Machine-learning estimates, not calculations

According to ML-HSE06, a nearest-neighbor pair of Sb at a Si site and P at a Si site in alpha-quartz SiO2 has a reaction energy gain for P_Si(+1) + Sb_Si(+1) → P_Si–Sb_Si(+2) of -0.9 eV. At the surrogate HSE06 level, interstitial nitrogen beside aluminum replacing a silicon atom in diamond cubic Si shows an equilibrium binding energy at the valence band's top of 1.15 eV. According to ML-estimated HSE06, the Hf-on-Ga substitution next to Si substituting for Ga in β-Ga2O3 has a complex binding energy with E_F at the host's own trapped hole's level of -0.28 eV. At the estimated HSE06 level, I on O's site next to Y on Zr's site in monoclinic ZrO2 shows a pair binding energy at total charge +2 of 0.97 eV. At the estimated HSE06 level, a complex of the W-on-Hf substitution and substitutional Sn on the Hf site at nearest-neighbour separation in polar orthorhombic HfO2 shows a binding energy evaluated at the host's own trapped hole's level of 0.21 eV. At the estimated HSE06 level, a Lu_Zn substitution paired with Sn at an In site in crystalline InGaZnO4, with Ga and Zn ordered in rows shows a neutral binding energy of -0.26 eV. According to ML-estimated HSE06, Pd on Si's site next to S on C's site in 3C-SiC (F-43m) has an association energy for Pd_Si(0) + S_C(+2) → Pd_Si–S_C(+2) of 0.63 eV. At the surrogate HSE06 level, Li on In's site next to N on O's site in cubic In2O3 shows a binding energy (positive if they attract) (Li_In(-2) + N_O(+3) → Li_In–N_O(+1)) of 3.75 eV. According to ML-HSE06, the W_Ga substitutional defect immediately neighbouring O on the N sublattice in wurtzite GaN has a binding energy of the complex formed via O_N(+1) + W_Ga(0) + e⁻ → O_N–W_Ga(0) of 0.61 eV. At the ML-estimated HSE06 level, Al substituting for C immediately neighbouring Ga occupying one C site in diamond (C) shows an association energy for Al_C(-1) + Ga_C(0) → Al_C–Ga_C(-1) of 0.19 eV. According to ML-HSE06, a complex of a single C atom replacing Zn and substitutional Y on the Zn site at nearest-neighbour separation in wurtzite ZnO has a binding energy (positive if they attract) (C_Zn(+2) + Y_Zn(+1) → C_Zn–Y_Zn(+3)) of -0.44 eV. At the estimated HSE06 level, substitutional Zn on the Al sublattice next to a Co atom at an interstitial site in theta-Al2O3 shows an equilibrium binding energy at mid-gap of 0.87 eV. According to estimated HSE06, one Cu atom in an interstitial position with substitutional Si on the Ge site as its nearest neighbour in tetragonal GeO2 has an association energy for Si_Ge(0) + Cu_i(+3) → Si_Ge–Cu_i(+3) of 0.19 eV.